Predictions of a model fitted to DFT for known or invented materials (not first-principles results)

junction between ZnS1−xTex (x = 0.5625) and Si1−xGex (x = 0.75), coherently strained to (001)-oriented Ge / ML-HSE06+SOC (remark: this method failed a lab check) / CBM of Si0.25Ge0.75 relative to ZnS0.4375Te0.5625 -0.36 eV